Machine-learning estimates (not simulated directly)

## crystalline NbYN2 on amorphous Al2O3
ML-DFT-r2SCAN results
remark: a learned potential made the glass
work of separation W_sep without relaxation: 1.9 J/m^2

## crystalline Nb3MoN4 on amorphous HfO2, with 7 O/nm² at the interface
ML-DFT-r2SCAN results
remark: a learned potential made the glass
work of separation W_sep without relaxation: 4.1 J/m^2

## TcPt on amorphous HfO2
ML-DFT-r2SCAN results
remark: a learned potential made the glass
work of separation W_sep without relaxation: 2.2 J/m^2

## NbSc on amorphous SiO2
ML-DFT-r2SCAN results
remark: a learned potential made the glass
work of separation W_sep without relaxation: 3.5 J/m^2

## TlSi3 on amorphous Al2O3
ML-DFT-r2SCAN results
remark: a learned potential made the glass
work of separation W_sep without relaxation: 0.8 J/m^2

## Bi3Si on amorphous Al2O3 with 4.5 O/nm² between them
ML-DFT-r2SCAN results
remark: a learned potential made the glass
work of separation W_sep without relaxation: 1.9 J/m^2

## CaZr on amorphous SiO2
ML-DFT-r2SCAN results
remark: a learned potential made the glass
work of separation W_sep without relaxation: 2.8 J/m^2

## MnTi on amorphous HfSiO4
ML-DFT-r2SCAN results
remark: a learned potential made the glass
work of separation W_sep without relaxation: 2.5 J/m^2

## crystalline NbPt on amorphous SiO2
ML-DFT-r2SCAN results
remark: a learned potential made the glass
work of separation W_sep without relaxation: 1.9 J/m^2

## La3Si on amorphous HfO2
ML-DFT-r2SCAN results
remark: a learned potential made the glass
work of separation W_sep without relaxation: 3.1 J/m^2

## Ba3Cd on amorphous HfO2
ML-DFT-r2SCAN results
remark: a learned potential made the glass
work of separation W_sep without relaxation: 2.4 J/m^2

## largely disordered AgAl on amorphous ZrO2, with 7 O/nm² at the interface
ML-DFT-r2SCAN results
remark: a learned potential made the glass
work of separation W_sep without relaxation: 4.2 J/m^2

## crystalline Ni3Ti on amorphous HfO2 with 4.5 O/nm² between them
ML-DFT-r2SCAN results
remark: a learned potential made the glass
work of separation W_sep without relaxation: 3.9 J/m^2

## Cu3W on amorphous Al2O3
ML-DFT-r2SCAN results
remark: a learned potential made the glass
work of separation W_sep without relaxation: 1.2 J/m^2

## Nb3Pt on amorphous Al2O3 with 7 O/nm² between them
ML-DFT-r2SCAN results
remark: a learned potential made the glass
work of separation W_sep without relaxation: 2.3 J/m^2

## largely disordered Cu3Zr on amorphous HfSiO4
ML-DFT-r2SCAN results
remark: a learned potential made the glass
work of separation W_sep without relaxation: 2.3 J/m^2

## CuTc on amorphous SiO2
ML-DFT-r2SCAN results
remark: a learned potential made the glass
work of separation W_sep without relaxation: 0.6 J/m^2

## crystalline HfNbN2 on amorphous ZrO2
ML-DFT-r2SCAN results
remark: a learned potential made the glass
work of separation W_sep without relaxation: 1.8 J/m^2

## AlSi3 on amorphous ZrO2, with 2 O/nm² at the interface
ML-DFT-r2SCAN results
remark: a learned potential made the glass
work of separation W_sep without relaxation: 3.1 J/m^2

## crystalline MoTiN2 on amorphous HfO2
ML-DFT-r2SCAN results
remark: a learned potential made the glass
work of separation W_sep without relaxation: 2.0 J/m^2

## Zr3Nb on amorphous HfO2, with 4.5 O/nm² at the interface
ML-DFT-r2SCAN results
remark: a learned potential made the glass
work of separation W_sep without relaxation: 3.5 J/m^2

## CrRh on amorphous Al2O3
ML-DFT-r2SCAN results
remark: a learned potential made the glass
work of separation W_sep without relaxation: 1.8 J/m^2

## Re on amorphous HfSiO4, with 4.5 O/nm² at the interface
ML-DFT-r2SCAN results
remark: a learned potential made the glass
work of separation W_sep without relaxation: 1.3 J/m^2

## crystalline MoPtC2 on amorphous ZrO2
ML-DFT-r2SCAN results
remark: a learned potential made the glass
work of separation W_sep without relaxation: 1.7 J/m^2